formula, theory, remark, Young modulus [GPa]
a-Sc17Zr48Se35, ML-r2SCAN+rVV10, a learned potential made the glass, 86
amorphous In47Zn35Si18 oxide, ML-r2SCAN+rVV10, a learned potential made the glass, 96
a-Ga34In16S50, ML-r2SCAN+rVV10, a learned potential made the glass, 52.5
amorphous 25.8Nb2O5–39HfO2–35.2TiO2 (mol%), ML-r2SCAN+rVV10, a learned potential made the glass, 104
Fe76Nb22Ga2 metallic glass, ML-r2SCAN, a learned potential made the glass; the modulus is about 15% above a fully relaxed glass's, 138
a-Cs49Sn8Se43, ML-r2SCAN+rVV10, a learned potential made the glass, 20.2
amorphous 75.4Al2O3-24.6ZrO2 (mol%), ML-r2SCAN+rVV10, a learned potential made the glass, 157
a-Ge16Sn12Si10Te62, ML-r2SCAN+rVV10, a learned potential made the glass, 22.0
amorphous 70In2O3–19Ga2O3–11P2O5 (mol%), ML-r2SCAN+rVV10, a learned potential made the glass, 100
amorphous Si71Zn19Al7B3 oxide, ML-r2SCAN+rVV10, a learned potential made the glass, 63
a-Hf0.51La0.29Sc0.2O1.108N0.431, ML-r2SCAN+rVV10, a learned potential made the glass, 120
amorphous 30.7B2O3–58.8PbO–10.5HfO2 (mol%), ML-r2SCAN+rVV10, a learned potential made the glass, 38.9
amorphous Ga58Y42 oxynitride with 27% N, ML-r2SCAN+rVV10, a learned potential made the glass, 113
amorphous 57.3ZrO2–34.6SiO2–8.1La2O3 (mol%), ML-r2SCAN+rVV10, a learned potential made the glass, 101
amorphous 51.6SnO2–35.8ZnO–5.3In2O3–7.4HfO2 (mol%), ML-r2SCAN+rVV10, a learned potential made the glass, 120
amorphous 31.5Al2O3–32.9WO3–30.1HfO2–5.5Nb2O5 (mol%), ML-r2SCAN+rVV10, a learned potential made the glass, 93